Values estimated by a neural network (not simulated directly).

| formula | symmetry | system | method | remark | result |
|---|---|---|---|---|---|
| Cu5Sn7 | I4mm | (001) surface | ML-RPBE | - | RPBE ΔE_ads(*C) 4.03 eV |
| CuKSi₁₀O₂₁(001) surface | P2/c | from the bulk band edges | ML-r²SCAN | - | ionization energy 4.82 eV |
| single-layer SnSe₂/TiN (100) interface | - | - | ML-r2SCAN+rVV10 with HSE06 band edges | this method failed a lab check | electron barrier height 0.01 eV |
| a-SiO₂/a-HfO₂ heterostructure with a ternary oxide interlayer of 50 cation% Al and 50 cation% Hg | - | - | ML-r²SCAN | a learned potential made the glass; this method failed a lab check; the HfO2 is largely crystalline | change in threshold voltage -0.457 V |
| single-layer MoSi₂N₄/Sn (100) interface | - | - | ML-r2SCAN+rVV10 | - | rigid work of separation 0.32 J/m² |
| a-Ge₆₄S₄Se₃₂ | - | - | ML-r2SCAN+rVV10 | a learned potential made the glass | formation energy per atom (E_form) -0.01 eV atom⁻¹ |
| Mo₂Ti₂C₃(421̄) surface | C2/m | - | ML-r²SCAN | - | Ead of H using r²SCAN -0.89 eV |
| a-Si₀.₅₆Sr₀.₄₄OxNy (N/(N+O) = 0.2) | - | - | ML-r2SCAN+rVV10 | a learned potential made the glass | formation energy per atom (E_form) -2.79 eV atom⁻¹ |
| a-As₄₈Ga₇Ge₂₀Si₂₅ | - | - | ML-r2SCAN with HSE06's shift | a learned potential made the glass; this method failed a lab check | estimated optical band gap Eg from the Tauc plot 1.03 eV |
| amorphous In29Zn35P36 | - | - | ML-r²SCAN | a learned potential made the glass | formation energy per atom (E_form) -0.17 eV atom⁻¹ |
| Cs (110) [Im3̄m] on top of Si₃Ge (112) [P4̄m2] [diamond structure (110)] | - | - | ML-r2SCAN+rVV10 | this method failed a lab check | W_sep 1.07 J/m² |
| a-As₄₅Se₃₆Te₁₉ | - | - | ML-r2SCAN+rVV10 | a learned potential made the glass | mass per unit volume 4.77 g/cm3 |
| Ca2Zr3O8 | R-3m | - | ML-r²SCAN | - | shear modulus G 53 GPa |
| SmZn2Co2 | I4/mmm | (100) surface | ML-r²SCAN | - | work function φ 3.81 eV |
| PdCaLiSb | F4̄3m | - | ML-r2SCAN+rVV10 | - | shear modulus G 32.1 GPa |
| film of LaTe on AlN (0001) | - | - | ML-r2SCAN with HSE06 band edges | this method failed a lab check | electron barrier height 0.90 eV |
| Al4GeO7 | Pmn21 | Fe on Al's site | ML-r2SCAN with HSE06 band edges | further charges may be stable | charge-state transition level (+1/0) referenced to the VBM 0.61 eV |
| amorphous Ta57Sb32Al11 oxynitride with 35% N | - | - | ML-r²SCAN | a learned potential made the glass | estimated electronic band gap taking tail states into account 2.37 eV |
| film of WRh₃ on H-terminated diamond (110) | - | - | ML-r²SCAN | - | interface energy per unit area 1.54 J/m² |
| amorphous Se24S76 | - | - | ML-r2SCAN+D3 | a learned potential made the glass | formation energy per atom (ΔEf) 0.04 eV atom⁻¹ |
| amorphous As23Sb21Ge14Te27Se15 | - | - | ML-r2SCAN+D3 | a learned potential made the glass | formation energy per atom (ΔEf) 0.02 eV atom⁻¹ |
| a-Sr₀.₅Si₀.₃₇Ti₀.₁₃O₁.₅ | - | - | ML-r²SCAN | a learned potential made the glass | formation energy per atom (ΔEf) -3.21 eV atom⁻¹ |
| SbAsTe₃ | P31c | - | ML-r2SCAN+rVV10 | - | hole effective mass mh* 0.226 m_e |
| amorphous S32As36Se32 | - | - | ML-r2SCAN with HSE06's shift | a learned potential made the glass; this method failed a lab check | estimated optical band gap Eg from the Tauc plot 1.77 eV |